According to ML-HSE06 + spin-orbit coupling, the junction between AlSb and InAs0.125P0.875 grown on In0.5Al0.5As(001) (remark: this method failed a lab check) has a conduction band offset of InAs0.125P0.875 with respect to AlSb of -0.6 eV.